Properties predicted by machine learning for materials that may not exist (not first-principles results):

formula & functional & remark & ideal work of separation (W$_{sep}$) [J/m2] \\
\hline
Pm$\bar{3}$m TiRe(100) deposited on P3$_{1}$21 IrGe$_{4}$(10$\bar{1}$1) & ML-r²SCAN+rVV10 & this method failed a lab check & 4.32 \\
P6$_{3}$/mmc Ta$_{2}$GaC(0001) deposited on P4$_{2}$/nmc mercuric iodide (001) & ML-r²SCAN+rVV10 & this method failed a lab check & 2.02 \\
P63/mcm Ti5Si3(10-10) on Cmcm HfSi2(021) & ML-r²SCAN+rVV10 & this method failed a lab check & 3.74 \\
P6/mmm ThIr$_{5}$(0001) deposited on R$\bar{3}$c tellurium trioxide (01$\bar{1}$2) & ML-r²SCAN+rVV10 & this method failed a lab check & 4.47 \\
F$\bar{4}$3m zinc telluride (110) deposited on Fd$\bar{3}$m germanium(100) & ML-r²SCAN+rVV10 & this method failed a lab check & 0.92 \\
Cmcm SrSn(001) on F-43m BSb(110) & ML-r²SCAN+rVV10 & this method failed a lab check & 1.13 \\
Fm$\bar{3}$m sodium oxide (110) deposited on F$\bar{4}$3m gallium phosphide (100), coincidence cell 2 & ML-r²SCAN+rVV10 & this method failed a lab check & 1.38 \\
I$\bar{4}$ InPS$_{4}$(100) deposited on P6$_{3}$/mmc molybdenum diselenide (0001) & ML-r²SCAN+rVV10 & this method failed a lab check & 0.19 \\
Pna2$_{1}$ bismuth indate (110) deposited on I4$_{1}$/amd BaCu$_{2}$O$_{2}$(112) & ML-r²SCAN+rVV10 & this method failed a lab check & 1.27 \\
P-3m1 La2O3(0001) on Fm-3m MgO(100) & ML-r²SCAN+rVV10 & this method failed a lab check & 0.74 \\
Im$\bar{3}$m sodium(111) deposited on R$\bar{3}$m Ba$_{3}$Nb$_{2}$O$_{8}$(01$\bar{1}$2) & ML-r²SCAN+rVV10 & this method failed a lab check & 0.46 \\
P6$_{3}$mc indium nitride (0001)A deposited on I4/mcm copper dialuminide (110) & ML-r²SCAN+rVV10 & this method failed a lab check & 3.01 \\